Machine-learning estimates, not calculations

cubic TmTl (110)/cubic Ti3AlC (111) interface by ML-r²SCAN+rVV10 -> work of separation 2.91 J/m²
hexagonal InGaO3 (10-10)/monoclinic HgCdO2 (010) interface by ML-r²SCAN+rVV10 -> work of separation 0.97 J/m²